Machine-learning estimates for real and hypothetical materials (not first-principles results)

Tc2MgO8 (P-3m1, trigonal); ML-r2SCAN; electronic dielectric permittivity ε_el (r2SCAN meta-GGA) 3.00
CaSrBaSb2 (P3, trigonal); ML-HSE06; electronic dielectric constant 7.83
SrLi2Se2 (P-3m1, trigonal); ML-r²SCAN and r²SCAN+rVV10; electronic dielectric constant 4.37
NiNdSb (F-43m, cubic); ML-r2SCAN; electronic dielectric permittivity ε_el (r2SCAN meta-GGA) 18.0
LiNaCsSb (P-3m1, trigonal); ML-HSE06; electronic dielectric constant 6.19
AgBe2AlO4 (I-42m); ML-r2SCAN; electronic dielectric constant 3.65
Al3LaSrO7 (Cmm2, orthorhombic); ML-r2SCAN; electronic dielectric constant 3.08
InZn2CuSe4 (I-42m, tetragonal); ML-r2SCAN; electronic dielectric constant 8.1
CdMg2O4 (I4_1/a, tetragonal); ML-HSE06; electronic dielectric constant 3.59
Ge3TeSe2 (P3m1, trigonal); ML-r²SCAN and r²SCAN+rVV10; electronic dielectric constant 29.1
GaAuSe2 (P4_2/m, tetragonal); ML-HSE06; electronic dielectric constant 5.30
CuCeRbAs2 (P-3m1, trigonal); ML-HSEsol; electronic dielectric constant 10.9
Li6PS5I (Cc, monoclinic); ML-r2SCAN; electronic dielectric permittivity ε_el (r2SCAN meta-GGA) 3.78
InBeCuTe3 (Cm, monoclinic); ML-r2SCAN; electronic dielectric permittivity ε_el (r2SCAN meta-GGA) 9.5
SnLi4Se4 (Pnma, orthorhombic); ML-r2SCAN; electronic dielectric permittivity ε_el (r2SCAN meta-GGA) 4.85
HfBa2O4 (I4/mmm, tetragonal); ML-PBE0; electronic dielectric constant 3.84